formula  symmetry  method  result
Th3O  R32  ML-r2SCAN meta-GGA  unscreened plasma frequency 3.09 eV
tetragonal InCu4Ba2Ge3  P-4m2  ML-r2SCAN meta-GGA  plasma energy ħω_p (r2SCAN) 4.57 eV
orthorhombic Pd3BaGe4  Immm  ML-r2SCAN meta-GGA  unscreened plasma frequency 3.82 eV
orthorhombic YSrSi3  Cmcm  ML-r2SCAN meta-GGA  unscreened plasma frequency 3.38 eV